Predictions of a model fitted to DFT for materials that may not exist.

AgAlO2(11-20) [P6_3/mmc] with a MoS2(0001) [P6_3/mmc] overlayer / ML-r2SCAN+rVV10 with HSE06 band edges / valence offset (film less substrate) 0.3 eV
InGaZnO4(11-20) [R3m] with an Y3TaO7(110) [C222_1] overlayer / ML-r2SCAN+rVV10 with HSE06 band edges / valence offset (film less substrate) 0.0 eV
LiO(11-20) [P6_3/mmc] with a Ba3V2O8(01-15) [R-3m] overlayer / ML-r2SCAN+rVV10 with HSE06 band edges / valence offset (film less substrate) -0.8 eV
BaSnO3(100) [Pm-3m] with a MgGeN2(120) [Pna2_1] overlayer / ML-r2SCAN+rVV10 with HSE06 band edges / valence offset (film less substrate) 1.2 eV
TiS2(0001) [P-3m1] with a Pb2ZrTiO6(100) [I4mm] [perovskite (110)] overlayer / ML-r2SCAN+rVV10 with HSE06 band edges / valence offset (film less substrate) -0.6 eV
LaTaO4(001) [P2_1/c] with a CdS(110) [F-43m] overlayer, fit 2 / ML-r2SCAN+rVV10 with HSE06 band edges / valence offset (film less substrate) 1.5 eV
Pb2ZrTiO6(100) [I4mm] [perovskite (110)] with a BN(110) [F-43m] overlayer / ML-r2SCAN+rVV10 with HSE06 band edges / valence offset (film less substrate) 0.5 eV
MgO(100) [Fm-3m] with a GaF3(11-20) [R-3c] overlayer / ML-r2SCAN+rVV10 with HSE06 band edges / valence offset (film less substrate) -4.7 eV